# Values estimated by a neural network for real and hypothetical materials (not simulated directly)

CaCdPt (Pnma), (001)-oriented surface
functional: ML-r2SCAN+rVV10
surface energy: 1.15 J/m²

BaDy2O4 (Pnma)
functional: ML-DFT-r2SCAN
formation energy: -3.62 eV per atom

Sc9Zn4Sb2O21 (P21212)
functional: ML-DFT-r2SCAN
bulk modulus: 154 GPa

amorphous Al48La42Zr10 oxide
functional: ML-r2SCAN+rVV10
remark: a learned potential made the glass
formation energy: -3.52 eV/atom